Learned estimates of DFT results:

## GeTeS (space group No. 14)
ML-DD-r2SCANH with spin-orbit coupling results
estimated energy gap: 1.83 eV